{"compound": "Hg0.5625Cd0.4375S0.125Se0.875/Hg0.375Mg0.625Se on InP(110)", "method": "ML-HSE06+SOC", "predicted band gap of Hg0.375Mg0.625Se [eV]": 1.72}